Surrogate-model predictions

Crystal & Space group & Case & Method & Remark & Result \\
\hline
monoclinic ZrO2 & No. 14 & rhenium–tantalum complex (Re_Zr–Ta_Zr) & surrogate HSE06 & shallow levels aren't counted & donor level (0/1+) above E_v 4.43 eV \\
2H-MoS2 & - & oxygen–chlorine complex (O_S–Cl_i) & ML-estimated HSE06 & - & complex binding energy (neutral pair from neutral constituents, energy cost of separating the pair) 0.61 eV \\
zinc-blende InP & No. 216 & arsenic–cadmium complex (As_In–Cd_In) & ML-predicted HSE06 & shallow levels aren't counted & acceptor ionization energy (1-/0) 1.18 eV \\
β-Si3N4 & - & zirconium–hydrogen complex (Zr_Si–H_i) & ML-predicted HSE06 & - & complex binding energy ((Zr_Si–H_i)^3- formed from Zr_Si^2- + H_i^1-, energy cost of separating the pair) -0.15 eV \\
beta-Ga2O3 & No. 12 & carbon–potassium complex (C_O–K_i) & surrogate HSE06 & - & complex binding energy (neutral pair from neutral constituents, energy cost of separating the pair) 0.79 eV \\
rhombohedral LaAlO3 & R-3c & P on La's site next to interstitial Cl & ML-estimated HSE06 & - & complex binding energy (neutral pair from neutral constituents, energy cost of separating the pair) 1.67 eV \\
m-HfO2 & - & iodine–zirconium complex (I_O–Zr_Hf) & estimated HSE06 & - & complex binding energy (neutral pair from neutral constituents, energy cost of separating the pair) 0.38 eV \\
bcc Mo & - & indium–vacancy pair moving on the molybdenum sublattice & ML-predicted r2SCAN & - & migration barrier 1.71 eV \\
cubic GaAs & - & niobium–manganese complex (Nb_Ga–Mn_i) & surrogate HSE06 & - & complex binding energy ((Nb_Ga–Mn_i)^0 formed from Nb_Ga^0 + Mn_i^0, energy cost of separating the pair) 0.55 eV \\
α-quartz SiO2 & No. 154 & nitrogen–strontium complex (N_O–Sr_Si) & ML-estimated HSE06 & - & complex binding energy (neutral pair from neutral constituents, energy cost of separating the pair) 2.66 eV \\
Al2O3 & C2/m & Co migration by the interstitial mechanism, θ-phase, charge +3 & ML-predicted r2SCAN & - & migration barrier 1.38 eV \\
Cu2O & No. 224 & bromine–calcium complex (Br_O–Ca_Cu) & ML-estimated HSE06 & - & complex binding energy (p-type limit, E_F = E_v, energy cost of separating the pair) -0.29 eV \\